Properties predicted by machine learning for possibly hypothetical materials.

With ML-r2SCAN shifted to the HSE06 gap with spin–orbit coupling, we obtain for PaTlB4MoO12 (space group #15) an index of refraction for c-polarized light (589 nm) of 1.90.
With ML-HSE06, we obtain for As_Si in Os2Si3 (space group #60) (remark: further charges may be stable) a (1+/0) defect level below the bottom of the conduction band of 0.00 eV.
Calculations on Mg6ZnSb (space group #67) with ML-r2SCAN yield a ΔHf (incl. SOC) of -0.09 eV per atom.
Calculations on Ba2GaBi2 (space group #12) with ML-r2SCAN+rVV10 yield a spectral extent of optical hyperbolicity of 0.000 eV.
Calculations on Hf2TaC3 (space group Immm) with ML-r2SCAN yield an interband ε2 at 2 eV of 6.08.
Calculations on CsH2BrF8 (space group #12) with ML-HSE06 yield an optical index n of 1.493.
With ML-r2SCAN with spin–orbit coupling, we obtain for Ac2(CN2)S2 (space group #5) a linear-in-k valence-band spin-splitting parameter of 0.1294 eV Å.
With ML-r2SCAN+U, we obtain for La7YFe4Ni4O24 (space group #160) a max. atomic moment of 3.84 μ_B.
Calculations on H3BO3 (space group P32) with ML-r2SCAN+rVV10 shifted to the HSE06 gap yield a long-wavelength refractive index of 1.508.
Calculations on LiRhIn2 (space group Fm-3m) with ML-r2SCAN yield an interband ε2 at 1.5 eV of 4.08.
With ML-r2SCAN, we obtain for ScHf3Zr4 (space group #47) an interband ε2 at 1.25 eV of 33.1.
With ML-r2SCAN, we obtain for Zr2Ni4GaAl (space group #164) an elastic constant C44 of 63.6 GPa.